* Rb<sub>4</sub>HgGa<sub>12</sub>Sb<sub>6</sub>P<sub>4</sub> in I-43m, no. 217, temperature: 300: ML-DFT (r2SCAN) direction-averaged phonon thermal conductivity of the isotopically pure crystal at 300 K from the Boltzmann transport equation with r2SCAN 3.1 W/(m K)
* GdBi2AuO6 in P2/m: ML-DFT (r2SCAN) hole effective mass 1.4 m_e